Rough figures, taken from calculations and perturbed at random

Q: What does approximate HSE06 give for Ca at a site normally held by Hf next to the N-on-O substitution in monoclinic HfO2 (P21/c) (remark: the host may rearrange around Ca_Hf–N_O(+5); Ca_Hf–N_O(+5) may not be converged; the host may rearrange around Ca_Hf–N_O(+4); Ca_Hf–N_O(+4) may not be converged)?
A: The transition level for +5/+4 relative to the VBM is 0.68 eV.

Task: estimate the approximate r2SCAN result for antimony migration by the interstitial mechanism in ZrO2 (P21/c) (monoclinic, charge +5) (remark: r2SCAN's barrier changed by -0.31 eV from the smaller supercell to the larger, so it may not be converged in the cell's size).
Answer: long-range migration barrier (along [1 0 1]) 1.96 eV